# Properties predicted by machine learning for real and hypothetical materials (not calculations)

crystal	space group	case	theory	result
Ga on ZnTe(110)	-	-	ML-r²SCAN	interfacial energy 0.59 J/m²
CsCrSe2	R-3m	at 300 K	ML-r²SCAN	isotopically pure lattice thermal conductivity 4.5 W/m·K